Estimates, from a fitted model

For each compound: ML-estimated highest Γ-point phonon frequency [cm⁻¹]; ML-estimated melting point [K]; ML-estimated bulk modulus [GPa]; ML-estimated formation enthalpy [eV/atom]
AuErOF4 is 719 1079 60 -2.62
CuSb(PSe3)2 is 452 738 29.9 -0.19